{"formula": "Ba4Pt2Au5", "sg": "P2/m", "xc": "ML-r2SCAN", "predicted band gap [eV]": 0.0}
{"formula": "ZrC (100) contact to single-layer GeSe", "xc": "ML-r2SCAN+rVV10 with HSE06 band edges", "remark": "this method failed a lab check", "electron barrier [eV]": 1.1}